Estimates, from a fitted model

Inset: Ba<sub>2.76</sub>La<sub>0.33</sub>Sn<sub>0.67</sub>Sb<sub>2.24</sub>Se<sub>8</sub>; ML-estimated band gap = 0.9 electron-volts.